Estimates for ideal, clean interfaces

ML-predicted r²SCAN+rVV10 gives Y(0001)/diamond-structured C(111) (remark: this method failed its lab check) an interface separation energy of 2.3 J/m².
ML-predicted r²SCAN+rVV10 predicts that Ca(111) on CaO(110) (rock salt structure) (remark: this method failed a lab check: a work of adhesion's change between two substrates) has an interface separation energy of 1.3 J/m².
ML-predicted r²SCAN+rVV10 predicts that hexagonal Hf5Al3N(0001) on top of AlB2-type YSi2(11-20) has a work of separation per unit area of 3.1 J/m².
ML-predicted r²SCAN+rVV10 gives Cmcm ScGe(001) on P6/mmm YCu5(10-10) a work of separation per unit area of 2.4 J/m².
ML-predicted r²SCAN+rVV10 predicts that K(110)/ZnO(10−10) (remark: this method failed a lab check: a work of adhesion's change between two substrates) has an interface separation energy of 0.8 J/m².
ML-predicted r²SCAN+rVV10 gives hexagonal Sc2O2S(0001) on top of cubic PbSe(110) a work of separation per unit area of 0.4 J/m².
ML-predicted r²SCAN+rVV10 predicts that cubic Fe(100) on top of orthorhombic V3B4(001) has a work of separation per unit area of 4.8 J/m².
ML-predicted r²SCAN+rVV10 gives Ni(001)/TaSi2(0001) (remark: this method has passed no lab check, and failed one on pairs that react) an interface separation energy of 5.1 J/m².
ML-predicted r²SCAN+rVV10 predicts that Fm-3m TiC(100) on C2/m HgCdO2(11-1) (remark: this method failed a lab check: work of separation) has a work of separation per unit area of 1.2 J/m².
ML-predicted r²SCAN+rVV10 gives trigonal SrSb2O6(11-20) on top of trigonal Ge2As2Te5(0001) a work of separation per unit area of 0.4 J/m².
ML-predicted r²SCAN+rVV10 predicts that cubic Ge(110) on top of cation-ordered rock-salt Li3NbO4(110) has a work of separation per unit area of 0.6 J/m².
ML-predicted r²SCAN+rVV10 gives tetragonal CuGaS2(101) on top of monazite-type LaVO4(001) a work of separation per unit area of 0.5 J/m².
ML-predicted r²SCAN+rVV10 predicts that P21/c MoO2(10-1) on Pnma Ir3Si4(100) has a work of separation per unit area of 2.1 J/m².
ML-predicted r²SCAN+rVV10 gives Pm-3m BaZrO3(110) on F-43m TiPtGe(110) a work of separation per unit area of 2.5 J/m².
ML-predicted r²SCAN+rVV10 predicts that P63/mmc Zr(0001) on R-3m PtCoO2(01-12) has a work of separation per unit area of 4.5 J/m².
ML-predicted r²SCAN+rVV10 predicts that cubic LaH2(111) on top of cubic BeS(111)A (remark: this method failed a lab check: work of separation) has a work of separation per unit area of 1.3 J/m².
ML-predicted r²SCAN+rVV10 gives P4/mmm TaRu(101) on I4/mmm Na4OI2(001) (remark: this method failed a lab check: work of separation) a work of separation per unit area of 0.7 J/m².
ML-predicted r²SCAN+rVV10 gives cubic TaIr3(111) on top of tetragonal NbPd3(001) a work of separation per unit area of 5.4 J/m².
ML-predicted r²SCAN+rVV10 predicts that hexagonal Re(10-11) on top of α-Cr2O3(01-12) (remark: this method failed a lab check: work of separation) has a work of separation per unit area of 2.7 J/m².
ML-predicted r²SCAN+rVV10 predicts that α2-Ti3Al(0001) on top of cubic LiZn(111) has a work of separation per unit area of 2.1 J/m².
ML-predicted r²SCAN+rVV10 gives SnSe(010) [Cmcm] on top of trigonal BaZnO2(01-12) a work of separation per unit area of 0.9 J/m².
ML-predicted r²SCAN+rVV10 predicts that orthorhombic RuP2(101) on top of cubic CdSe(110) has a work of separation per unit area of 1 J/m².
ML-predicted r²SCAN+rVV10 gives orthorhombic ScGe(001) on top of hexagonal NbSe2(0001) a work of separation per unit area of 1.3 J/m².
ML-predicted r²SCAN+rVV10 gives tetragonal AgAlS2(103) on top of cubic Ge(110) a work of separation per unit area of 1.3 J/m².
ML-predicted r²SCAN+rVV10 gives Cmc21 WP2(111) on Fm-3m TiN(100) a work of separation per unit area of 1.8 J/m².
ML-predicted r²SCAN+rVV10 predicts that Im-3m Fe(110) on P63/m Si3N4(0001) (remark: this method failed a lab check: work of separation) has a work of separation per unit area of 3.2 J/m².
ML-predicted r²SCAN+rVV10 gives orthorhombic TiSi(001) on top of tetragonal Sn(100) a work of separation per unit area of 1.7 J/m².
ML-predicted r²SCAN+rVV10 gives trigonal ZrTe2(0001) on top of orthorhombic Ag2BaSnS4(010) (remark: this method failed a lab check: work of separation) a work of separation per unit area of 0.2 J/m².
ML-predicted r²SCAN+rVV10 predicts that R-3c Ti2O3(11-20) on P4/nmm TaMoN(001) has a work of separation per unit area of 2.1 J/m².
ML-predicted r²SCAN+rVV10 gives monoclinic TaSb2(20-1) on top of cubic BN(100) (remark: this method failed a lab check: work of separation) a work of separation per unit area of 0.9 J/m².
ML-predicted r²SCAN+rVV10 predicts that Mg(0001) on MgB2(10−11) (aluminium diboride structure) (remark: this method has passed no lab check, and failed one on pairs that react) has an interface separation energy of 1.8 J/m².
ML-predicted r²SCAN+rVV10 predicts that rhombohedral Bi2Te3(0001) on top of ε-GaSe(0001) has a work of separation per unit area of 0.2 J/m².